| Formula | Space group | Functional | Hole mass [m_0] |
|---|---|---|---|
| Li4CrWO6 | P1, triclinic | ML-r2SCAN+U | 6.1 |